These calculated values have been blurred a little, so none is exact

Crystal; Space group; Case; Method; Remark; Result
ZnO; P63mc; +2 state of interstitial Ca atoms, wurtzite; approximate r2SCAN; In r2SCAN a form with the displaced host atom further from the guest, or the host further rearranged, lies up to 0.3 eV below the lowest compact form; energy barrier for diffusion (excluding formation) (within the (0 0 1) plane) 0.2 eV
α-quartz SiO2; -; mobile interstitial Br, q = +1; approximate r2SCAN; -; long-range migration barrier (along [0 0 1]) 0.2 eV
fcc Al; -; Pt on the Al site paired with a Al vacancy; approximate r2SCAN; -; migration barrier (in all three dimensions) 1.24 eV
rock-salt MgO; -; substitutional B on the Mg sublattice paired with a vacant O site; approximate HSE06; B_Mg–v_O can rearrange into a lower defect; stabilization energy of the pair in B_Mg(+1) + v_O(+2) → B_Mg–v_O(+3) 0.41 eV
monoclinic Ga2O3; -; 1NN complex of the Be-on-Ga substitution with Ti occupying one Ga site; approximate HSE06; -; ε(0/-1) referenced to the valence band edge 4.08 eV
monoclinic HfO2; P21/c; nearest-neighbour configuration of Y on the Hf sublattice and the N_O substitutional defect; approximate HSE06; -; +4/+3 level, VBM-referenced 1.2 eV
wurtzite GaN; P63mc; Mg on Ga's site next to P on N's site; approximate HSE06; "Mg_Ga–P_N(+5) may not be converged; Mg_Ga–P_N can rearrange into a lower defect"; binding energy at E_F = the valence band's top 3.75 eV
TiC; Fm-3m; vacancy-mediated Ga_Ti (V_Ti partner), rock-salt; approximate r2SCAN; "The search reached its limit of time before it had tried every likely hop, so a lower path is likelier than usual; In r2SCAN the search met a form with two or more host atoms on other elements' sites, 3.9 eV under the path's top; The C atoms round a vacancy of Ti can bond to each other in many ways, of which a search meets only some"; diffusion barrier (in all three dimensions) 6.54 eV
Hf0.5Zr0.5O2 in hafnia's polar orthorhombic form, with Hf and Zr in alternate (001) planes; -; complex of substitutional aluminum on the zirconium sublattice and substitutional gallium on the hafnium sublattice; approximate HSE06; "some electrons of Al_Zr–Ga_Hf(-4) may be the host's own; the host may rearrange around Al_Zr–Ga_Hf(-4)"; (-2/-4) level measured from the valence band maximum 5.4 eV
zinc-blende GaAs; -; nearest-neighbour configuration of the C-on-As substitution and N occupying one As site; approximate HSE06; -; binding energy (positive if they attract) (between neutral defects) -0.41 eV
hexagonal La2O3; -; vacancy on the O sublattice and the Y-on-La substitution on neighbouring sites; approximate HSE06; -; +2/+1 thermodynamic level (from VBM) 4.06 eV
orthorhombic Si2N2O; -; interstitially diffusing Hf, q = +2, unpaired electrons: 2; approximate r2SCAN; -; rate-limiting migration barrier (along [0 0 1]) 1.73 eV
2H-WSe2; -; nearest-neighbor pair of a V_W vacancy and a Cl atom occupying a Se site; approximate HSE06; -; defect-pair binding energy for Cl_Se(+1) + v_W(-1) → Cl_Se–v_W(0) 1.75 eV
Sc2O3; Ia-3; mobile interstitial N in the +3 charge state, bixbyite; approximate HSE06; -; migration barrier (in all three dimensions) 0.31 eV
GaSb; F-43m; interstitial W [0], zinc-blende; approximate r2SCAN; "At the highest saddle the closed shell isn't the lowest electronic state; If the spin changes on the way, to 2 unpaired electrons, the barrier in r2SCAN in the smaller cell could be as low as 1.24 eV; In r2SCAN, in the smaller cell, this record's own spin lies at only 1.50 eV at the highest saddle of the path with 2 unpaired electrons; If the spin changes on the way, to 4 unpaired electrons, the barrier in HSE06 could be as low as 1.10 eV"; hopping barrier for long-range diffusion (in all three dimensions) 1.93 eV
C; -; Hf_int with charge +1, diamond-cubic, unpaired electrons: 1; approximate r2SCAN; In r2SCAN a form with the displaced host atom further from the guest, or the host further rearranged, lies up to 1.2 eV below the lowest compact form; rate-limiting migration barrier (in all three dimensions) 2.88 eV
silicon; -; Zn on Si's site next to interstitial C; approximate HSE06; "Zn_Si–C_i(0) can rearrange into a lower defect; Zn_Si–C_i(0) has rearranged away from the named sites; the host may rearrange around Zn_Si–C_i(0); Zn_Si–C_i can rearrange into a lower defect"; binding energy of the pair in charge state 0 1.69 eV
monoclinic ZrO2; P21/c; nearest-neighbor pair of a F_i interstitial and fluorine substituting for oxygen; approximate HSE06; "F_O–F_i can rearrange into a lower defect; the host may rearrange around F_i(0); F_i can rearrange into a lower defect"; binding energy in the neutral charge state 4.74 eV
crystalline InGaZnO4, with Ga and Zn ordered in rows; -; N at an O site paired with a V_Zn vacancy; approximate HSE06; "N_O–v_Zn(-3) can rearrange into a lower defect; N_O–v_Zn can rearrange into a lower defect; at or just beyond a band edge in HSE06"; transition level for -2/-3 relative to the VBM 3.11 eV
4H-SiC; P63mc; one Ga atom in place of a host Si atom with C at an interstitial site as its nearest neighbour; approximate HSE06; -; binding energy, neutral complex from neutral partners 1.85 eV
hafnon, HfSiO4; -; Al occupying one Si site as a nearest neighbour of B substituting for Si; approximate HSE06; "the host may rearrange around Al_Si–B_Si(+1); Al_Si–B_Si can rearrange into a lower defect"; fixed-charge binding energy for Al_Si(0) + B_Si(+1) → Al_Si–B_Si(+1) 0.68 eV
ZrSiO4; I41/amd; P on Si's site next to P on Si's site; approximate HSE06; -; binding energy, neutral complex from neutral partners 0.95 eV
wurtzite AlN; P63mc; N vacancy; approximate HSE06; -; +3/+2 thermodynamic level (from VBM) 0.98 eV
TiO2; I41/amd; migration of interstitial zinc, anatase, charge +2; approximate HSE06; -; hopping barrier for long-range diffusion (in all three dimensions) 0.87 eV